Rough figures, taken from calculations and perturbed at random

| crystal | space group | case | theory | remark | result |
|---|---|---|---|---|---|
| monoclinic ZrO2 | - | F_O-Y_Zr complex | approximate HSE06 | - | binding energy in the neutral charge state 5.1 eV |
| cubic CdTe | - | complex of Ag on the Cd site and As substituting for Te | approximate HSE06 | the host may rearrange around Ag_Cd–As_Te(0) | 0/-1 level, VBM-referenced 0.82 eV |
| Hf0.5Zr0.5O2 in hafnia's polar orthorhombic form, with Hf and Zr in alternate (001) planes | - | substitutional scandium on the hafnium sublattice next to a V_O vacancy | approximate HSE06 | - | binding energy of the neutral pair 3.88 eV |
| HfSiO4 | I41/amd | F atom at an interstitial site carrying total charge +1, zircon-type | approximate r2SCAN | - | energy barrier for diffusion (excluding formation) (along [1 0 0]) 1.2 eV |
| MoS2 | - | Co on interstitial sites with charge 0, bulk 2H, unpaired electrons: 1 | approximate r2SCAN | - | kinetic barrier to long-range diffusion (within the (0 0 1) plane) 0.88 eV |
| 4H-SiC | - | complex of the V_C defect and a single P atom replacing Si at nearest-neighbour separation | approximate HSE06 | - | 0/-1 level relative to the VBM 2.3 eV |
| bixbyite Sc2O3 | - | H_i interstitial | approximate HSE06 | - | +1/-1 ionization level above the VBM 3.38 eV |
| monoclinic HfO2 | - | O vacancy paired with interstitial H | approximate HSE06 | the atom fills the vacancy | position of the +1/-1 level above the VBM 5.06 eV |
| wurtzite GaN | P63mc | substitutional Si on the Ga site in the first coordination shell of substitutional As on the N site | approximate HSE06 | - | binding energy (positive if they attract) (between neutral defects) -0.24 eV |
| diamond-cubic Ge | - | S substituting for Ge and Sb at a site normally held by Ge side by side | approximate HSE06 | - | binding energy with pair and constituents neutral 1.09 eV |
| MgO | Fm-3m | Mg monovacancy and the V_Mg defect on neighbouring sites | approximate HSE06 | v_Mg–v_Mg(0) can rearrange into a lower defect; the host may rearrange around v_Mg–v_Mg(0) | pair binding energy at total charge 0 1.27 eV |
| InGaZnO4 | P2/m | nearest-neighbour pair of an extra F atom between lattice sites and one N atom in place of a host O atom, an ordered alloy | approximate HSE06 | N_O–F_i(+1) can rearrange into a lower defect; the host may rearrange around N_O–F_i(+1); N_O–F_i can rearrange into a lower defect; the host may rearrange around N_O(+2); F_i can rearrange into a lower defect | charge-conserving binding energy for N_O(+2) + F_i(-1) → N_O–F_i(+1) 2.11 eV |